Surrogate-model predictions

Within estimated HSE06, a Ba–K defect pair (Ba_In–K_Ga) in ZnGaInO4 (P2/m, #10) (an ordered alloy) (remark: shallow levels aren't counted) is found to have an E(0/−1) - E_VBM of 0.92 eV.
Ru on Ge's site next to interstitial Co in zinc-blende SiGe (F-43m) (an ordered alloy) was studied in ML-HSE06 (remark: shallow levels aren't counted), where its E(0/−1) - E_VBM equals 0.94 eV.
As on O's site next to Ca on Hf's site in HfO2 (Pca21) was studied in ML-estimated HSE06 (remark: shallow levels aren't counted), where its E(−1/−3) - E_VBM equals 3.06 eV.
Be on Al's site next to In on Al's site in α-Al2O3 (R-3c) was studied in surrogate HSE06 (remark: shallow levels aren't counted), where its E(+1/0) - E_VBM equals 0.88 eV.
Within ML-estimated HSE06, a B–C defect pair (B_Si–C_N) in beta-Si3N4 (P63/m, #176) (remark: shallow levels aren't counted) is found to have an E(0/−1) - E_VBM of 2.46 eV.
A C–Y defect pair (C_N–Y_Ga) in wurtzite GaN was studied in surrogate HSE06 (remark: shallow levels aren't counted), where its E(+3/0) - E_VBM equals 0.31 eV.
Within ML-estimated HSE06, a Se–Na defect pair (Se_Si–Na_i) in diamond cubic Si (remark: shallow levels aren't counted) is found to have an E(+1/0) - E_VBM of 1.06 eV.
C on N's site next to Si on B's site in h-BN (P63/mmc) was studied in ML-HSE06 (remark: shallow levels aren't counted), where its E(0/−1) - E_VBM equals 4.93 eV.
A Fe–Si defect pair (Fe_B–Si_As) in cubic BAs was studied in ML-estimated HSE06 (remark: shallow levels aren't counted), where its E(0/−2) - E_VBM equals 1.38 eV.
Within surrogate HSE06, an As–B defect pair (As_Si–B_Si) in alpha-quartz SiO2 (remark: shallow levels aren't counted) is found to have an E(0/−2) - E_VBM of 5.4 eV.
Within surrogate HSE06, Li on Mg's site next to Y on Mg's site in MgO (Fm-3m) (remark: shallow levels aren't counted) is found to have an E(+1/0) - E_VBM of 0.05 eV.
A Be–Sr defect pair (Be_Zr–Sr_Hf) in ordered Hf0.5Zr0.5O2 (Pc, #7) (an ordered alloy) was studied in ML-predicted HSE06 (remark: shallow levels aren't counted), where its E(0/−1) - E_VBM equals 1.4 eV.